Machine-learning estimates, not calculations

surrogate r2SCAN+rVV10 run on I4/mmm ZrAl3(001) on Fm-3m Au(110) finished: work of separation = 3.1 J/m²
surrogate r2SCAN+rVV10 run on R-3m CaCN2(11-20) on Fm-3m AgCl(110) finished: work of separation = 0.7 J/m²
surrogate r2SCAN+rVV10 run on strontium(111)/nickel disilicide (110) stack (remark: this method has passed no lab check, and failed one on pairs that react) finished: work of separation = 2.1 J/m²
surrogate r2SCAN+rVV10 run on R-3m Bi(01-12) on F-43m ZnSe(110) (remark: this method failed a lab check: work of separation) finished: work of separation = 0.3 J/m²
surrogate r2SCAN+rVV10 run on I4/mmm Y2BiO2(001) on I-42d MgSiAs2(001) (remark: this method failed a lab check: work of separation) finished: work of separation = 2.3 J/m²
surrogate r2SCAN+rVV10 run on Pm-3m YAg(110) on R-3 ZnTiO3(0001) (remark: this method failed a lab check: work of separation) finished: work of separation = 2.4 J/m²
surrogate r2SCAN+rVV10 run on Im-3m Nb(110) on P4/nmm CuMnAs(100) finished: work of separation = 3.3 J/m²
surrogate r2SCAN+rVV10 run on P4/nmm CuMnAs(001)/Fd-3m silicon(110) junction (remark: this method failed a lab check: work of separation) finished: work of separation = 2.9 J/m²
surrogate r2SCAN+rVV10 run on Fm-3m cobalt(100)/P3_121 IrGe4(10-10) junction finished: work of separation = 3.4 J/m²
surrogate r2SCAN+rVV10 run on Fm-3m palladium(111)/Cmc2_1 molybdenum diphosphide (010) junction finished: work of separation = 3.1 J/m²
surrogate r2SCAN+rVV10 run on Pnma platinum silicide (101)/Pm-3m YbPd(111) junction finished: work of separation = 3.1 J/m²
surrogate r2SCAN+rVV10 run on P-3m1 Ag2F(01-11) on Fm-3m HoS(100) finished: work of separation = 2.2 J/m²
surrogate r2SCAN+rVV10 run on Im-3m vanadium(100)/Fd-3m LuRh2(110) junction finished: work of separation = 4.9 J/m²
surrogate r2SCAN+rVV10 run on R-3m molybdenum diboride (01-12)/Pnma bismuth sulfide (100) junction (remark: this method failed a lab check: work of separation) finished: work of separation = 1.2 J/m²
surrogate r2SCAN+rVV10 run on I4/mmm indium(110)/P-31m cadmium metaarsenate (10-10) junction (remark: this method failed a lab check: work of separation) finished: work of separation = 1.6 J/m²
surrogate r2SCAN+rVV10 run on Fm-3m dysprosium dihydride (111)/P-3m1 SrZn2P2(0001) junction (remark: this method failed a lab check: work of separation) finished: work of separation = 1.3 J/m²
surrogate r2SCAN+rVV10 run on Cmcm titanium disilicide (021)/R3m indium monoselenide (0001) junction (remark: this method failed a lab check: work of separation) finished: work of separation = 0.3 J/m²
surrogate r2SCAN+rVV10 run on Pnnm copper diselenide (101)/P-6m2 zirconium monotelluride (10-10) junction finished: work of separation = 0.3 J/m²
surrogate r2SCAN+rVV10 run on P4/nmm calcium hydride bromide (001)/Pm-3m thallium bromide (110) junction finished: work of separation = 0.2 J/m²
surrogate r2SCAN+rVV10 run on I4/mmm Y2BiO2(101)/Pnma barium chloride (001) junction (remark: this method failed a lab check: work of separation) finished: work of separation = 0.6 J/m²
surrogate r2SCAN+rVV10 run on Fm-3m Th(111) on I-4 Ni3P(110) finished: work of separation = 3.3 J/m²
surrogate r2SCAN+rVV10 run on P4_2/mnm V8N(100)/Fm-3m calcium sulfide (100) junction (remark: this method failed a lab check: work of separation) finished: work of separation = 1.5 J/m²
surrogate r2SCAN+rVV10 run on P6_3/mmc Ti2AlN(10-10)/P6/mmm SrAg5(10-10) junction finished: work of separation = 1.5 J/m²
surrogate r2SCAN+rVV10 run on R-3m bismuth(0001)/I-42d CaGeN2(001) junction (remark: this method failed a lab check: work of separation) finished: work of separation = 0.6 J/m²
surrogate r2SCAN+rVV10 run on Fm-3m Ca(110) on Pm-3m ThRh3(110) finished: work of separation = 3.4 J/m²
surrogate r2SCAN+rVV10 run on Cd(0001) on CdF2(111) (fluorite structure) (remark: this method failed a lab check: a work of adhesion's change between two substrates) finished: work of separation = 0.6 J/m²
surrogate r2SCAN+rVV10 run on Fd-3m zinc gallate (111)/P6_3mc zinc oxide (0001)A junction finished: work of separation = 3.1 J/m²
surrogate r2SCAN+rVV10 run on Fd-3m LaPt2(100)/P6_3/mmc niobium diselenide (0001) junction finished: work of separation = 1.7 J/m²
surrogate r2SCAN+rVV10 run on P63/mmc Ti(10-11) on Pm-3m Pd3Sn(111) finished: work of separation = 4 J/m²
surrogate r2SCAN+rVV10 run on P-62m palladium silicide (0001)/P6_3/mmc Zr2N2S(0001) junction (remark: this method failed a lab check: work of separation) finished: work of separation = 1.8 J/m²
surrogate r2SCAN+rVV10 run on R-3c neodymium aluminate (0001)/Fd-3m germanium(111) junction finished: work of separation = 1 J/m²
surrogate r2SCAN+rVV10 run on P6/mmm La10Si8O3(10-10)/P2_12_12 Pd7Se4(010) junction finished: work of separation = 3.1 J/m²